Estimates, from a fitted model

# ML-estimated shear modulus [GPa]
SrCS1.5O1.5 | 16.8
Sn0.97Pb0.03 | 18.5
Ba4Nd8Al6O25 | 86
LiInH12C4 | 6.2
La2O2(CN2) | 27.5
EuMn4Si8 | 100
ReFeNi [Fm-3m] | 112
Sr3P2F16 | 20.7
Ca3Al2Sn3O12 | 84
Mo3Al0.35Ga0.75C1.8 [P63/mmc, #194] | 99
Ba0.97Sr0.03O | 35.9
Ca4Be2Si3S12 | 25.3
SrSm2Ga2O7 | 83
Re3Sb7 | 71
EuMn2 | 31.2
SbF5 | 14.5
Tb2Zr2O7 | 91
ordered Sn0.25Ge0.75O | 29.4
Ca10P6O25 | 47.3
C2SiZr3 | 123
BiCl1.2F1.8 | 22.5
Al1.75Pt2.25 | 72
TiC0.874O0.076 | 187
Gd2CaGa2O7 | 63
Mn0.96Sr0.04F4 [I41/a] | 14.7
Au2InAs | 21.4
Mn2Te7 | 20.4
NaTmF4 | 33.1
Zn0.983Sr0.017CO3 | 53
HSe3N | 7.4
InCl3 | 7.8
Sc0.946Fe3.934Al7.76Ga0.24 [I4/mmm, #139] | 80